Learned estimates of DFT results for real and hypothetical materials (not simulated directly).

[ML-r²SCAN] EuYGe2O7 [C2, #5]: electronic permittivity = 3.6
[ML-r²SCAN] (GeH8N5)(Ge4N5) [Pnnm, #58]: electronic permittivity = 3.5
[ML-r²SCAN+U] LiScO2 [R-3m, #166]: electronic permittivity = 3.8
[ML-HSE] Cs2ThF6 [P-62m, #189]: electronic permittivity = 2.3
[ML-r²SCAN] Na2TaAsO6 [P2/m, #10]: electronic permittivity by r2SCAN = 4.0
[ML-r²SCAN] CuGaSnSe4 [I-4, #82]: electronic permittivity by r2SCAN = 9
[ML-r²SCAN] Na3Sr(CO3)(SbO4) [P21]: electronic permittivity = 2.7
[ML-r²SCAN] Ca4SnTi3Ge4O20 [P-1]: electronic permittivity by r2SCAN = 4.0